Compound & Functional & Remark & Density [g/cm³] \\
\hline
a-Zn0.61Sn0.22Ge0.17Ox & ML-r2SCAN+rVV10 & a learned potential made the glass & 5.68 \\